A fitted model's guesses for possibly hypothetical materials (not simulated directly).

| formula | symmetry | method | interband imaginary permittivity ε″ at 1 eV |
|---|---|---|---|
| Mg₂RhPd₉ | P4/mmm, tetragonal | ML-r²SCAN | 53.1 |